Surrogate-model predictions

When hexagonal Hf₂S(10-10) on an orthorhombic W₂C(101) substrate is calculated with estimated r2SCAN+rVV10, the work of separation is 3.85 J/m².
When cubic KCl(110) on a cubic AlP(110) substrate is calculated with estimated r2SCAN+rVV10, the work of separation is 0.39 J/m².
When cubic ZnAl₂O₄(100) on an orthorhombic PbZrO₃(001) substrate is calculated with estimated r2SCAN+rVV10, the work of separation is 2.25 J/m².
We ran estimated r2SCAN+rVV10 on P-3m1 Ta2C(01-11) on F-43m BeTe(110) (remark: this method failed a lab check: work of separation) and found that its work of separation is 1.71 J/m².